Output of a DFT surrogate for possibly hypothetical materials (not simulated directly).

| crystal | space group | case | theory | remark | formation energy with the Fermi level at midgap [eV] |
|---|---|---|---|---|---|
| ZnGa2O(BO3)2 | R-3c | O vacancy, in the growth that favours it most | ML-r2SCAN with HSE06 band edges | further charges may be stable | 1.42 |